Q: What does ML-BEEF-vdW give for hexagonal gadolinium scandium oxide GdScO2 (P6_3/mmc, hexagonal)?
A: The predicted band gap is 0.00 eV.

Task: estimate the ML-r2SCAN with HSE06 band edges result for the point defect H_i in monoclinic calcium zinc oxide CaZn3O4 (Cm, monoclinic) (remark: further charges may be stable).
Answer: transition level above valence band (+1/0) 2.96 eV

Task: estimate the ML-DFT-HSE06 result for the point defect O_i in tetragonal copper titanium oxide Cu6TiO8 (I422, tetragonal) (remark: further charges may be stable).
Answer: transition level above valence band (+1/0) 0.53 eV

Task: estimate the ML-r2SCAN+rVV10 with HSE06 band edges result for Ru(0001) on KMgF3(110) (cubic perovskite structure).
Answer: electron barrier 3.57 eV

Task: estimate the ML model of the study of adsorption in HSE06 (starting from r2SCAN's structures) result for the (100) triclinic Cs2Na5Mn2PI8 surface (P1, triclinic).
Answer: adsorption energy of H2O by HSE06 -0.60 eV

Q: What does ML-DFT-r2SCAN give for Ni12Te3S (P63/mmc)?
A: The bulk modulus is 151 GPa.

Task: estimate the ML-HSE06+SOC result for CdSSe (Se fraction 0.125)/AlGaAs (Al fraction 0.6875), pseudomorphic on Al0.75Ga0.25As(001) (remark: this method failed a lab check).
Answer: electron barrier from the first layer into the second 1.05 eV

Task: estimate the ML-r2SCAN+rVV10 result for amorphous Lu72Ge14Ti14 oxide (remark: a learned potential made the glass).
Answer: formation energy -3.41 eV/atom

Task: estimate the ML-DFT-r2SCAN result for triclinic sodium cerium magnesium arsenide NaCeMgAs2 (P-1, triclinic).
Answer: mean electron effective mass 4.8 electron masses

Task: estimate the ML-RPBE result for the (001) surface of La2HfTiN4 (Fmmm).
Answer: adsorption energy of N by RPBE -0.33 eV

Task: estimate the ML-r2SCAN+rVV10 with HSE06 band edges result for Cmc21 Bi2GeO5(100) on Pnma YCuS2(101), fit 2.
Answer: valence offset (film less substrate) -2.24 eV

Q: What does ML-r2SCAN+rVV10 with HSE06 band edges give for R-3c AlF3(10-14) on Fm-3m RbF(100)?
A: The valence offset (film less substrate) is -4.29 eV.

Task: estimate the ML-r2SCAN+rVV10 with HSE06 band edges result for rhombohedral barium titanate (11-20)/zinc telluride (100).
Answer: valence offset (film less substrate) -3.06 eV

Task: estimate the ML-HSE06+SOC result for indium phosphide/Al0.125Ga0.875As0.8125Sb0.1875, pseudomorphic on In0.125Ga0.875As(001) (remark: this method failed a lab check).
Answer: hole barrier from the first layer into the second -0.50 eV

Task: estimate the ML-DFT-r2SCAN result for orthorhombic TeRh (Cmcm, orthorhombic).
Answer: mean linear thermal expansion at 300 K 12.6 ppm/K

Task: estimate the ML-DFT-r2SCAN result for tetragonal zirconium telluride Zr3Te (I-4, tetragonal).
Answer: predicted band gap 0.00 eV